Within ML-r²SCAN, Fr2IrF6 (space group P-3m1) is found to have a me* of 38 m0. The (112) surface of Zr2CuBi3In2 (space group P-4m2) was studied in ML-r²SCAN, where its surface energy per unit area equals 0.6 J/m^2. F on O's site in Lu2WO6 (space group P2/c) was studied in ML-r²SCAN with HSE06 band edges (remark: further charges may be stable), where its (1+/0) thermodynamic transition level above the valence band edge equals 3.8 eV. the Rh(111)–TiAl-terminated Ti3AlC(001) (antiperovskite structure) interface was studied in ML-r²SCAN+rVV10 (remark: this method failed a lab check), where its interface separation energy equals 4.9 J/m^2. Within ML-r²SCAN+rVV10, a neutral Se vacancy in SnSSe (space group P21/m) (Se-rich) is found to have a formation enthalpy of 1.7 eV. A neutral silver vacancy in SrAg2S2 (space group #62) (Ag-rich) was studied in ML-r²SCAN+rVV10, where its formation enthalpy equals 0.5 eV. Within ML-r²SCAN, CaZn6GaAs7SeO21 (space group #10) is found to have an average LTC at 300 K excluding isotope scattering, from r2SCAN Boltzmann transport calculations of 2.3 W/(m·K). Within ML-r²SCAN, NaMg2CuHgRh3 (space group #129) is found to have an estimated E_gap of 0.0 eV.